ordered Sr0.25Ca0.75Te [#194], at 300 K; ML-r2SCAN+rVV10; isotopically pure lattice thermal conductivity: 4.8 W m⁻¹ K⁻¹
Al4Cs2P6Si [#115], temperature: 300; ML-DFT-r2SCAN; κL (avg., isotopically pure, 300 K, r2SCAN-BTE): 6.2 W m⁻¹ K⁻¹